Formula, Symmetry, Functional, λ × ρ_0 [×10⁻¹⁶ Ω m²]
ZrTi3S6, P-31c, ML-DFT-r2SCAN, 33.0